Rough figures, taken from calculations and perturbed at random.

We consider Mn on Ga's site next to a vacancy of N in wurtzite GaN (P63mc), for which the approximate DFT (r2SCAN) ε(0/-1) − Ev is 1.9 eV.
Approximate hybrid DFT (HSE06) predicts the ε(0/-1) − Ev for B at the C position next to the Si vacancy in 4H-SiC (remark: B_C–v_Si(0) can rearrange into a lower defect; B_C–v_Si(-1) can rearrange into a lower defect; B_C–v_Si can rearrange into a lower defect) to be about 0.6 eV.
For a system consisting of F at the O position next to Ti at the Al position in sapphire (Al2O3), the approximate PBE0 ε(+2/+1) − Ev is 4.09 eV.
The approximate DFT (r2SCAN) ε(+2/0) − Ev for C on N's site next to C on N's site in Si2N2O (Cmc21) is -0.40 eV.
If approximate hybrid DFT (HSE06) is used for a S substitutional next to a Se substitutional in diamond cubic Si (Fd-3m), the resulting ε(+1/0) − Ev is 0.79 eV.
We report the approximate DFT (r2SCAN) ε(-2/-4) − Ev for Ge at the Zr position next to the O self-interstitial in m-ZrO2 as about 3.21 eV.
